Estimates, from a fitted model

Columns: ML-estimated thermal conductivity [W/(m K)]; ML-estimated volume per atom [Å³ per atom]; ML-estimated formation energy [eV/atom]; ML-estimated incompressibility [gigapascals]
V₂S₅: 3.46 18.28 -0.83 40.8
Li5CoHO4 [Pnma]: 2.94 9.29 -1.82 57
CsNa₂P: 1.02 29.2 -0.43 20.6
Tl₂Cu₃S₆O₁₈: 1.71 13.80 -1.29 32.6
Na3PSO3: 1.54 14.97 -2.18 39.5
TiMnSb: 8.7 17.82 -0.43 89
Ga₀.₅Yb₁.₅Si₂O₇: 3.83 12.20 -3.32 148
AlCoF₆: 4.81 11.40 -3.00 32.0
Sr₂OsO₄: 6.5 13.83 -2.36 161
K₂CuFeF₇: 2.01 14.18 -2.60 49.9
Sn2H6S: 3.33 16.48 0.04 8.6
Li6BiSb0.95P0.05: 2.02 18.83 -0.64 27.9
Ba₃Li₂Te₄: 1.00 34.8 -1.71 29.2
RbGd(MoO4)2: 2.42 16.10 -2.52 51
Tb₇GdO₁₂ [No. 24]: 4.55 15.33 -3.85 143
Mg₀.₈₂Zn₀.₁₈O: 9.4 9.41 -2.88 158